Machine-learning estimates for known or invented materials.

[ML-r2SCAN meta-GGA] O-terminated diamond (001)/YZn interface: interfacial energy σ = -6.3 J/m2
[ML-r2SCAN meta-GGA] Ge (111)/ScSe interface: interfacial energy σ = 0.2 J/m2